These calculated values have been blurred a little, so none is exact.

Using approximate hybrid DFT (HSE06), we find that the highest saddle-point energy for solute jumps for vacancy-mediated Sc diffusion on the Zr sublattice in ZrO₂ (P2₁/c, No. 14, monoclinic, 5- charge state) (remark: The guest and the vacancy have formal charges of one sign, so they may repel, and be kept together only by the definition) is about 2.0 eV.
At the approximate hybrid DFT (HSE06) level, the charge-state transition level (1−/0) referenced to the VBM for the Cᵢ–Hᵢ complex in cubic diamond (C) is 4.46 eV.
System: interstitial chlorine at the interface of germanium grown on (001)-oriented Si₀.₂₅Ge₀.₇₅ (1.59×10¹⁴ per cm²) (remark: another sort of site lies lower; the alloy is an ordered stand-in); functional: approximate hybrid DFT (HSE06); dopant energy at the interface relative to that in bulk Si₀.₂₅Ge₀.₇₅: 0.0 eV.
Density functional theory with approximate DFT (r2SCAN) puts the upper limit on E_mig for 3D diffusion for Znᵢ migration in YOF (R-3m, No. 166, rhombohedral, 2+ charge state) at 2.76 eV.
For a FeNi gate on a-SiO₂ (remark: a learned potential made the glass), the unrelaxed W_sep at the approximate DFT (r2SCAN) level of theory is 0.67 J/m^2.
Note on Feᵢ migration in Sc₂O₃ (Ia-3, No. 206, bixbyite, 3+ charge state, unpaired electrons: 5): migration barrier for 3D percolation with approximate DFT (r2SCAN) is 1.1 eV.
The value we adopt for the approximate DFT (r2SCAN) GB segregation free energy of the Cu(Ga) alloy at 550 K is -0.4 eV.
Based on approximate DFT (r2SCAN), the vacancy formation energy for Ru migration by the vacancy mechanism in Pt (Fm-3m, fcc, on Pt's site, paired with a vacancy of Pt) (remark: The final single points moved r2SCAN's barrier by -0.27 eV, so it depends on the k-points, or on which electronic state a run finds) is estimated at 0.19 eV.
For PtSTe on WSi2N4, the conduction band offset (PtSTe relative to WSi₂N₄) expected from approximate r2SCAN+rVV10 with HSE06 band edges is about -0.96 eV.
We report the approximate DFT (r2SCAN) energy change on moving the impurity from bulk silicon to the interface for B substituting for Ge or Si at the Si₀.₅Ge₀.₅/Si(111) heterointerface (1.95×10¹⁴ per cm²) (remark: the alloy is an ordered stand-in) as -0.32 eV.
The approximate r2SCAN+rVV10 with HSE06 band edges value of the valence band offset (CF relative to YOBr) for a vertical YOBr/CF heterostructure of monolayers (remark: this method failed a lab check: barrier for holes) is -0.70 eV.
As for Ca on Zr's site next to Y on Zr's site in monoclinic ZrO2 (P21/c) (remark: the host may rearrange around Ca_Zr–Y_Zr(0); the host may rearrange around Ca_Zr–Y_Zr(-1)), the charge-state transition level (1−/0) under the CBM with approximate hybrid DFT (HSE06) comes out at 4.56 eV.
Estimated metastable charge-state transition level (4+/5+) under the CBM for the N_O–Hᵢ complex in bixbyite In₂O₃ (remark: N_O–H_i(+4) may not be converged) (approximate hybrid DFT (HSE06)): 2.44 eV.
Within the approximate hybrid DFT (HSE06) approximation, the energy change on moving the impurity from bulk germanium to the interface for substitutional Ga on Ge or Si sites at the Ge/Si(001) interface (1.69×10¹⁴ per cm²) takes the value 0.1 eV.
The approximate HSE06 with spin–orbit coupling functional places the conduction band offset (Si₀.₄₀₆₂₅Ge₀.₅₉₃₇₅ relative to Si₀.₉₆₈₇₅Ge₀.₀₃₁₂₅) for Si0.96875Ge0.03125/Si0.40625Ge0.59375 on Si(001) at 0.31 eV.
